Estimated by a model fitted to DFT

crystal; functional; remark; work of separation [J/m²]
Ta3AlC2 (0001) on top of HoTl (110); estimated r2SCAN+rVV10; -; 3.27
CrB (111) on top of In (110); estimated r2SCAN+rVV10; -; 1.96
Ta (110) on top of PbCl2 (001); estimated r2SCAN+rVV10; this method failed a lab check: work of separation; 1.63
Sr (111) bonded to MoC (10−10); estimated r2SCAN+rVV10; this method has passed no lab check, and failed one on pairs that react; 2.47
Co3O4 (110) on top of LiZnP (110); estimated r2SCAN+rVV10; -; 1.76
ScNi2 (111) on top of AlSb (111)B; estimated r2SCAN+rVV10; this method failed a lab check: work of separation; 2.66
BaTe2 (112) on top of MgSiN2 (100); estimated r2SCAN+rVV10; -; 1.07
Zr (10-11) on top of As2Te3 (201); estimated r2SCAN+rVV10; this method failed a lab check: work of separation; 3.26
BaZnOS (110) on top of SrMg2Sb2 (10-11); estimated r2SCAN+rVV10; -; 1.21
Fm-3m TaN(100) on Pnma YAlO3(001); estimated r2SCAN+rVV10; this method failed a lab check: work of separation; 1.48
Ru (0001) bonded to Mo-terminated Mo2B (001); estimated r2SCAN+rVV10; this method has passed no lab check, and failed one on pairs that react; 5.69
SrS (100) on top of BaO2 (001); estimated r2SCAN+rVV10; -; 0.42
ThRh3 (110) on top of NiAl (110); estimated r2SCAN+rVV10; -; 4.33
TiRu (100) on top of La2O2S (0001); estimated r2SCAN+rVV10; this method failed a lab check: work of separation; 1.89
Pnma TiSi(110) on C2/c MgGeO3(11-1); estimated r2SCAN+rVV10; this method failed a lab check: work of separation; 1.67
Cmcm ZrSi(001) on I-42d CuPN2(110); estimated r2SCAN+rVV10; this method failed a lab check: work of separation; 2.47
Ag (111) on top of CsF (100); estimated r2SCAN+rVV10; this method failed a lab check: work of separation; 0.3
NdB6 (111) on top of HfSe2 (0001); estimated r2SCAN+rVV10; this method failed a lab check: work of separation; 0.46
Fm-3m Co(111) on I4/mmm SrGa4(103); estimated r2SCAN+rVV10; -; 2.78
R-3m CaUO4(01-12) on P-3m1 Ge2Sb2Te5(0001); estimated r2SCAN+rVV10; -; 0.25
RuAs2 (101) on top of ScNiBi (100); estimated r2SCAN+rVV10; -; 2.48
V5Si3 (100) on top of Tc (10-10); estimated r2SCAN+rVV10; -; 5.19
P63/mmc Ti3Al(0001) on Cmc21 Ge2ON2(100); estimated r2SCAN+rVV10; this method failed a lab check: work of separation; 4.07
NbGa3 (101) on top of KBr (100); estimated r2SCAN+rVV10; this method failed a lab check: work of separation; 0.37
InTe (111) on top of WB2 (0001); estimated r2SCAN+rVV10; -; 2.42
IrGe (001) on top of HgIn (10-14); estimated r2SCAN+rVV10; -; 1.88
Hf3Si2 (100) on top of cubic TaN (100); estimated r2SCAN+rVV10; -; 3.09
cubic C (111) on top of SnTe (100); estimated r2SCAN+rVV10; -; 2.71
P42/mnm SnO2(100) on P-43m Cu3VSe4(110); estimated r2SCAN+rVV10; -; 0.81
LuIr2 (100) on top of HfTe5 (010); estimated r2SCAN+rVV10; -; 1.71
FePd (001) on top of Co2AlSi2 (01-11); estimated r2SCAN+rVV10; -; 5.18
As (0001) on top of PdCoO2 (01-12); estimated r2SCAN+rVV10; -; 0.81